Neural-network predictions for real and hypothetical materials (not simulated directly)

1. SrDy₁₂In₃Te₈ [Pc]: ML-r²SCAN bulk modulus 60 GPa
2. Mo3Ni on amorphous ZrO2 with 4.5 O/nm² between them: ML-r²SCAN (remark: a learned potential made the glass; this method failed a lab check) effective work function 4.34 eV
3. CrB-structured yttrium monosilicide (010)–molybdenum(110) interface: ML-r²SCAN+rVV10 (remark: this method failed a lab check) work of separation 2.81 J/m²
4. Ba₂P₂S₆ [P2₁/c], N_{S}: ML-r²SCAN+rVV10 with HSE06 band edges (remark: further charges may be stable) transition level above valence band (+1/0) 0.80 eV
5. amorphous Zr73Ag15In12 oxide: ML-r²SCAN+rVV10 (remark: a learned potential made the glass) Young's modulus 123 GPa
6. V₃Pb gate electrode on a-SiO₂: ML-r²SCAN (remark: a learned potential made the glass) unrelaxed work of separation 0.23 J/m²
7. ordered Sr₀.₂₅Ca₀.₇₅ [Iba2]: ML-HSE estimated band gap 0.00 eV
8. AlAs0.75P0.25/GaAs0.75Sb0.25 on Al0.9375Ga0.0625As0.375P0.625(001): ML-HSE06 + SOC (remark: this method failed a lab check) electron barrier from the first layer into the second 0.26 eV